{"formula": "FrK5Cl6", "sg": "C2/m", "xc": "ML-r²SCAN+rVV10", "hole mass [m_e]": 4.4}
{"formula": "Pa3SI7", "sg": "I-43m", "xc": "ML-r²SCAN+rVV10", "hole mass [m_e]": 13.0}
{"formula": "AlKPo2", "sg": "I4/mcm", "xc": "ML-r²SCAN+rVV10", "hole mass [m_e]": 0.65}
{"formula": "Cu2N2O6Se2Sr", "sg": "Cmcm", "xc": "ML-r²SCAN", "hole mass [m_e]": 4.0}